Machine-learning estimates for materials that may not exist (not simulated directly):

Formula & Method & Remark & Predicted Tauc gap [eV] \\
\hline
amorphous Sn40Ti22Si21W17 oxide & ML-r2SCAN with HSE06's shift & a learned potential made the glass; this method failed a lab check & 4.01 \\
a-Hf-Mg-W-O-N (cation ratio Hf:Mg:W = 50:34:16, N/(N+O) = 0.07) & ML-r2SCAN with HSE06's shift & a learned potential made the glass; this method failed a lab check & 4.00 \\
a-HfSrOx (Hf:Sr = 60:40) & ML-r2SCAN with HSE06's shift & a learned potential made the glass; this method failed a lab check & 5.44 \\
amorphous Si57P30Ba13 oxide & ML-r2SCAN with HSE06's shift & a learned potential made the glass; this method failed a lab check & 7.09 \\
a-Si-Zr-O-N (cation ratio Si:Zr = 96:4, N/(N+O) = 0.36) & ML-r2SCAN with HSE06's shift & a learned potential made the glass; this method failed a lab check & 4.36 \\
amorphous tin gallium indium oxide (Sn0.4Ga0.37In0.23O1.7) & ML-r2SCAN with HSE06's shift & a learned potential made the glass; this method failed a lab check & 2.42 \\
amorphous Ta59B41 oxide & ML-r2SCAN with HSE06's shift & a learned potential made the glass; this method failed a lab check & 4.87 \\
amorphous Si71Sr25Al4 oxide & ML-r2SCAN with HSE06's shift & a learned potential made the glass; this method failed a lab check & 6.44 \\